Estimated by a model fitted to DFT

Within estimated DFT-HSE06, Ag on Hf's site next to Al on Hf's site in monoclinic HfO2 (space group P21/c) is found to have a binding energy (positive if they attract) (Ag_Hf(-3) + Al_Hf(-1) → Ag_Hf–Al_Hf(-4)) of -0.08 eV.